{"formula": "amorphous Ni35Ti35B30 alloy", "xc": "ML-DFT-r2SCAN", "remark": "a learned potential made the glass", "mass density ρm [g/cc]": 6.14}
{"formula": "a-TeO2-In2O3-SnO2 (molar ratio 55.8:21.2:23)", "xc": "ML-r2SCAN+rVV10", "remark": "a learned potential made the glass", "mass density ρm [g/cc]": 6.08}
{"formula": "amorphous Ti66Co19B15 alloy", "xc": "ML-DFT-r2SCAN", "remark": "a learned potential made the glass", "mass density ρm [g/cc]": 5.33}
{"formula": "a-HfO2-Ta2O5-P2O5-GeO2 (molar ratio 44.3:21.4:21.4:12.9)", "xc": "ML-r2SCAN+rVV10", "remark": "a learned potential made the glass", "mass density ρm [g/cc]": 5.90}
{"formula": "a-Te72Se23P5", "xc": "ML-r2SCAN+rVV10", "remark": "a learned potential made the glass", "mass density ρm [g/cc]": 5.35}
{"formula": "a-Al2O3-BaO-HfO2 (molar ratio 24.2:43.5:32.3)", "xc": "ML-r2SCAN+rVV10", "remark": "a learned potential made the glass", "mass density ρm [g/cc]": 5.55}
{"formula": "a-Se70Sn17Te10Si3", "xc": "ML-r2SCAN+rVV10", "remark": "a learned potential made the glass", "mass density ρm [g/cc]": 4.66}
{"formula": "amorphous Zr70Nb22P8 alloy", "xc": "ML-DFT-r2SCAN", "remark": "a learned potential made the glass", "mass density ρm [g/cc]": 6.77}
{"formula": "a-MgO-HfO2-WO3 (molar ratio 47:38:15)", "xc": "ML-r2SCAN+rVV10", "remark": "a learned potential made the glass", "mass density ρm [g/cc]": 6.68}
{"formula": "a-Ta2O5-TiO2-La2O3 (molar ratio 42.2:43.8:14.1)", "xc": "ML-r2SCAN+rVV10", "remark": "a learned potential made the glass", "mass density ρm [g/cc]": 6.66}
{"formula": "a-Y2O3-Al2O3-MgO-Ta2O5 (molar ratio 34.2:20.8:33.3:11.7)", "xc": "ML-r2SCAN+rVV10", "remark": "a learned potential made the glass", "mass density ρm [g/cc]": 5.09}
{"formula": "amorphous Sb57Sn23Ga20 oxide", "xc": "ML-r2SCAN+rVV10", "remark": "a learned potential made the glass", "mass density ρm [g/cc]": 5.96}